Q: What does ML-hybrid DFT (HSE06) give for the (11-20) surface of As2Te3 (P63cm) (from the bulk band edges)?
A: The ionisation energy is 5.03 eV.

Q: What does ML-DFT (r2SCAN) give for RhHg₄ (Im3̄m, cubic)?
A: The predicted VBM–CBM gap is 0.00 eV.

Task: estimate the ML-r²SCAN+U+rVV10 and HSE06 result for LiInCr4O8 (F-43m).
Answer: electronic dielectric constant 4.30

Task: estimate the ML-DFT (r2SCAN) result for the (101) surface of Zr5V13Ge2 (I-4).
Answer: surface energy γ 2.10 J/m2

Q: What does ML-r²SCAN+D4 give for the (010) surface of CaTm₄Mg₅S₁₂ (C2/m, monoclinic) (remark: 4f levels left out)?
A: The ionisation energy is 5.60 eV.

Task: estimate the ML-hybrid DFT (HSE06) result for VCrNiO5 (R3m).
Answer: predicted VBM–CBM gap 2.72 eV

Q: What does ML-r²SCAN+rVV10 give for W(110) on TaN-ended TaN(0001) (ε-TaN structure) (remark: this method failed a lab check)?
A: The ideal work of separation (W_sep) is 3.99 J/m2.

Task: estimate the ML-DFT (r2SCAN) result for Cu₄I₃Cl (Pm, monoclinic).
Answer: formation energy per atom -0.28 eV per atom

Q: What does ML-r²SCAN+U+rVV10 give for CrOI (Imm2, orthorhombic)?
A: The formation energy per atom is -1.41 eV per atom.

Q: What does ML-DFT (r2SCAN) give for K₂Cd(TeO₃)₂ (R3̄m, rhombohedral)?
A: The predicted VBM–CBM gap is 3.97 eV.

Q: What does ML-r²SCAN+rVV10 with HSE06 band edges give for a Cl atom occupying a Se lattice site in ZrSe₃ (P2₁/m, monoclinic) (remark: further charges may be stable)?
A: The (0/−) charge transition level above the VBM is 1.05 eV.

Q: What does ML-r²SCAN+rVV10 with HSE06 band edges give for a Zr(0001)/Hf-ended SrHfO₃(010) stack?
A: The Schottky barrier height for electrons is 1.47 eV.

Task: estimate the ML-r²SCAN+rVV10 with HSE06 band edges result for Ta(110) on LaPO4(001) (monazite structure).
Answer: Schottky barrier height for electrons 2.66 eV

Q: What does ML-r²SCAN+rVV10 give for non-crystalline 48.7In₂O₃-22.2Y₂O₃-29.1WO₃ (mol%) (remark: a learned potential made the glass)?
A: The elastic modulus (E) is 96 GPa.

Q: What does ML-hybrid DFT (HSE06) give for the (10-14) surface of InAlO3 (R-3c) (from the bulk band edges)?
A: The ionisation energy is 8.38 eV.

Q: What does ML-DFT (r2SCAN) give for a missing Zn atom in ZnZrN₂ (P3m1, trigonal) (remark: further charges may be stable)?
A: The (0/−) charge transition level above the VBM is 0.22 eV.

Q: What does an ML model of a learned potential give for non-crystalline Si₀.₆₇Mg₀.₂₂Sc₀.₁₁O₁.₂₃₃N₀.₃₂₈?
A: The density ρ is 2.72 g/cm³.

Q: What does ML-r²SCAN+U give for the (102̄) surface of NiFeO₂ (P2₁/m, monoclinic)?
A: The ionisation energy is 4.21 eV.

Task: estimate the ML-hybrid DFT (HSE06) result for F on Te's site in Cs2Mo3Te4 (Pm-3m) (remark: further charges may be stable).
Answer: (+/0) charge transition level above the VBM 0.71 eV

Task: estimate the ML-DFT (r2SCAN) result for the (010) surface of SrCa₂LaCuFeNb₂O₁₂ (Cc, monoclinic).
Answer: surface energy γ 1.19 J/m2

Task: estimate the ML-r²SCAN+rVV10 result for I4/mcm W5Si3(101) on R-3 ZnPdF6(0001) (remark: this method failed a lab check).
Answer: separation work 4.78 J/m2

Task: estimate the ML-r²SCAN+rVV10 with HSE06 band edges result for PbI₂(0001) [4H polytype] covered by Sb(0001) (remark: this method failed a lab check).
Answer: Schottky barrier height for electrons -0.11 eV

Task: estimate the ML-r²SCAN+rVV10 result for a neutral missing Cu atom in MgCu₂Hg₃S₁₂ (P4̄n2, tetragonal) (Cu-rich).
Answer: defect formation enthalpy ΔHf 1.15 eV

Q: What does ML-DFT (r2SCAN) give for the (10-1) surface of RuAs (C2/m)?
A: The ΔE_H₂O* (r2SCAN) is -0.40 eV.

Q: What does ML-r²SCAN+rVV10 give for non-crystalline 81Ga₂O₃-19P₂O₅ (mol%) (remark: a learned potential made the glass)?
A: The density ρ is 4.44 g/cm³.

Task: estimate the ML-HSE06 + SOC result for the junction between In₀.₃₇₅Ga₀.₆₂₅As and In₀.₇₅Ga₀.₂₅As on InP(001) (remark: this method failed a lab check).
Answer: valence band step from In₀.₇₅Ga₀.₂₅As to In₀.₃₇₅Ga₀.₆₂₅As -0.02 eV

Task: estimate the ML-DFT (r2SCAN) result for NiPt2O5 (Pbca).
Answer: modulus of elasticity in shear 80 GPa

Task: estimate the ML-DFT (r2SCAN) result for ZnBe₂O₃ (Cmc2₁, orthorhombic) (temperature: 300).
Answer: isotopically pure average lattice thermal conductivity at 300 K (r2SCAN, BTE) 32.3 W/mK

Task: estimate the ML-r²SCAN+rVV10 result for Cs₈Ga₂₇As₁₉ (R3, rhombohedral).
Answer: predicted VBM–CBM gap 0.49 eV

Task: estimate the ML-DFT (r2SCAN) result for the a-ZrO₂/TiGa interface (remark: a learned potential made the glass).
Answer: work of adhesion Wad for rigid separation 2.56 J/m2

Q: What does ML-DFT (r2SCAN) give for HoSn₂Sb (P4/nbm, tetragonal)?
A: The formation energy per atom is -0.49 eV per atom.

Task: estimate the ML-DFT (r2SCAN) result for the (0001) surface of Pt₃Te₈ (R3̄, rhombohedral).
Answer: r²SCAN adsorption energy of H 0.07 eV